Estimates for ideal, clean interfaces

At the estimated r2SCAN+rVV10 level, Hf₂Ge(211) with a VN(100) overlayer shows a work of separation W_sep of 2.93 J/m2.

At the estimated r2SCAN+rVV10 level, Pnma PdGe(111) on P6/mmm YB2(10-10) shows a work of separation W_sep of 3.07 J/m2.

At the estimated r2SCAN+rVV10 level, P-3m1 Ti2O(01-11) on Fm-3m Pt(111) shows a work of separation W_sep of 5.03 J/m2.

At the estimated r2SCAN+rVV10 level, SiGe(110) with a Si₂N₂O(100) overlayer shows a work of separation W_sep of 2.93 J/m2.

At the estimated r2SCAN+rVV10 level, Sm(0001) with a PtIn₂(110) overlayer shows a work of separation W_sep of 2.5 J/m2.

At the estimated r2SCAN+rVV10 level, P63/mmc V2GaC(10-10) on R3m GeTe(11-20) (remark: this method failed a lab check: work of separation) shows a work of separation W_sep of 1.27 J/m2.

At the estimated r2SCAN+rVV10 level, CoSn₂(101) with a Nb₃Te(110) overlayer shows a work of separation W_sep of 3.64 J/m2.

At the estimated r2SCAN+rVV10 level, InAs(110) with a cubic GaN(100) overlayer shows a work of separation W_sep of 2.34 J/m2.